Neural-network predictions for possibly hypothetical materials (not calculations):

Within ML-r²SCAN+rVV10, Be3Te2S (P-3m1) is found to have a predicted electronic band gap of 1.44 eV.